Neural-network predictions for real and hypothetical materials (not calculations).

amorphous Ge₁₅.₂Ti₁₀.₂Si₅.₆Nb₂O₆₇ by ML-r2SCAN+rVV10 (remark: a learned potential made the glass) → formation energy -2.46 eV/atom
amorphous HfS (atomic ratio Hf:S = 33:67) by ML-r2SCAN+rVV10 (remark: a learned potential made the glass) → formation energy -1.67 eV/atom
amorphous TiAlSe (atomic ratio Ti:Al:Se = 56:13:31) by ML-r2SCAN+rVV10 (remark: a learned potential made the glass) → formation energy -0.75 eV/atom
amorphous Hf74Y26 oxide by ML-r2SCAN+rVV10 (remark: a learned potential made the glass) → formation energy -3.77 eV/atom
amorphous La₁₇.₈Y₁₃.₉Ti₆.₉O₆₁.₄ by ML-r2SCAN+rVV10 (remark: a learned potential made the glass) → formation energy -3.71 eV/atom
amorphous Al₃₂.₇Si₄.₇Ca₂O₆₀.₆ by ML-r2SCAN+rVV10 (remark: a learned potential made the glass) → formation energy -3.20 eV/atom
amorphous In₂₅.₇Si₈.₁Ga₄.₆O₆₁.₆ by ML-r2SCAN+rVV10 (remark: a learned potential made the glass) → formation energy -2.09 eV/atom
amorphous Mo73Hf27 oxynitride with 10% N by ML-r2SCAN+rVV10 (remark: a learned potential made the glass) → formation energy -2.52 eV/atom
amorphous SnSe (atomic ratio Sn:Se = 19:81) by ML-r2SCAN+rVV10 (remark: a learned potential made the glass) → formation energy -0.11 eV/atom
amorphous ZnTeS (atomic ratio Zn:Te:S = 45:30:25) by ML-r2SCAN+rVV10 (remark: a learned potential made the glass) → formation energy -0.53 eV/atom
amorphous B₂₈.₁Hf₉.₉O₆₂ by ML-r2SCAN+rVV10 (remark: a learned potential made the glass) → formation energy -2.88 eV/atom
amorphous Fe74Sc26 oxide by ML-r2SCAN+rVV10 (remark: a learned potential made the glass) → formation energy -2.56 eV/atom
amorphous SiTeS (atomic ratio Si:Te:S = 43:30:27) by ML-r2SCAN+rVV10 (remark: a learned potential made the glass) → formation energy -0.19 eV/atom
amorphous Si₃₂Mg₈.₅O₃₃.₃N₂₆.₂ by ML-r2SCAN+rVV10 (remark: a learned potential made the glass) → formation energy -2.07 eV/atom
amorphous N46B35Fe9Hf10 by ML-r2SCAN (remark: a learned potential made the glass) → formation energy -1.01 eV/atom
amorphous Nb69Ti31 by ML-r2SCAN (remark: a learned potential made the glass) → formation energy 0.17 eV/atom
amorphous SiC₀.₆₁₃ (density 3.221 g/cm³) by ML-r2SCAN+rVV10 (remark: a learned potential made the glass) → formation energy 0.19 eV/atom
amorphous Zr85Al15 oxide by ML-r2SCAN+rVV10 (remark: a learned potential made the glass) → formation energy -3.60 eV/atom
amorphous GeBSe (atomic ratio Ge:B:Se = 54:17:29) by ML-r2SCAN+rVV10 (remark: a learned potential made the glass) → formation energy 0.00 eV/atom
amorphous Si57Ti31Na12 oxide by ML-r2SCAN+rVV10 (remark: a learned potential made the glass) → formation energy -3.02 eV/atom
amorphous Ge47Si26Se27 by ML-r2SCAN+rVV10 (remark: a learned potential made the glass) → formation energy 0.00 eV/atom
amorphous Si₂₈.₂B₉.₉O₄₃.₃N₁₈.₆ by ML-r2SCAN+rVV10 (remark: a learned potential made the glass) → formation energy -2.21 eV/atom
amorphous Nb₂₄.₃Hf₂.₉Zr₂O₇₀.₇ by ML-r2SCAN+rVV10 (remark: a learned potential made the glass) → formation energy -2.98 eV/atom
amorphous Sr₁₅.₁Mg₁₄.₆Al₁₀.₇Si₈.₃O₂₈.₇N₂₂.₅ by ML-r2SCAN+rVV10 (remark: a learned potential made the glass) → formation energy -2.20 eV/atom
amorphous Al74Hf23La3 oxide by ML-r2SCAN+rVV10 (remark: a learned potential made the glass) → formation energy -3.37 eV/atom
amorphous Si₃₇.₄Ca₁.₆O₃₀.₅N₃₀.₅ by ML-r2SCAN+rVV10 (remark: a learned potential made the glass) → formation energy -1.92 eV/atom
amorphous Ta73B10Co8Si9 by ML-r2SCAN (remark: a learned potential made the glass) → formation energy -0.10 eV/atom
amorphous Si₁₀.₇Sr₁₀.₃Y₈.₈Hf₈.₄O₆₁.₈ by ML-r2SCAN+rVV10 (remark: a learned potential made the glass) → formation energy -3.48 eV/atom
CoYZr glass (atomic ratio Co:Y:Zr = 67:20:13) by ML-r2SCAN (remark: a learned potential made the glass) → formation energy -0.01 eV/atom
amorphous Ta52Al48 oxynitride with 23% N by ML-r2SCAN+rVV10 (remark: a learned potential made the glass) → formation energy -2.65 eV/atom
amorphous In85Sr9Mg6 oxide by ML-r2SCAN+rVV10 (remark: a learned potential made the glass) → formation energy -1.93 eV/atom
amorphous Sn₁₁.₄Y₁₀.₆Ga₁₀.₂Zn₇O₆₀.₉ by ML-r2SCAN+rVV10 (remark: a learned potential made the glass) → formation energy -2.36 eV/atom